| Crystal | Symmetry | Case | Functional | Remark | Result |
|---|---|---|---|---|---|
| SrCoTaO5 | C2/c | point defect W_Ta | ML-hybrid DFT (HSE06) | further charges may be stable | transition level above valence band (+1/0) 2.56 eV |
| Ca3Ga2P4 | C2/c | point defect V_P, at the defect's most favorable μ limit | ML-r2SCAN with HSE06 band edges | further charges may be stable | formation energy with Fermi level in mid gap 1.83 eV |
| Ca(111) on Al-ended Ti2AlC(0001) (211 MAX structure) | - | - | ML-r2SCAN+rVV10 | this method failed a lab check | work of separation 1.68 J/m² |
| NaAu2In | Pmma | - | ML-DFT (r2SCAN) | - | plasma energy in r2SCAN 5.88 eV |
| SmTiFe3Rh3 | Im-3 | - | ML-DFT (r2SCAN) | - | plasma frequency 2.81 eV |
| SrGa2Si2O8 | C2/c | Mg on Ga's site | ML-r2SCAN with HSE06 band edges | further charges may be stable | transition level above valence band (0/-1) 2.05 eV |
| InTi gate on amorphous ZrO2 | - | - | ML-DFT (r2SCAN) | a learned potential made the glass; this method failed a lab check | effective work function 3.83 eV |
| amorphous SiO2–HfO2 dielectric stack incorporating a layer of Ho–Ti–O with cation fractions of 50% Ho and 50% Ti | - | - | ML-DFT (r2SCAN) | a learned potential made the glass; this method failed a lab check; the HfO2 is largely crystalline | threshold shift -0.169 V |